Machine-learning estimates, not calculations

3C-carborundum (#216), cadmium–vacancy pair moving on the carbon sublattice, charge state -2; ML-estimated r2SCAN; migration barrier: 5.12 eV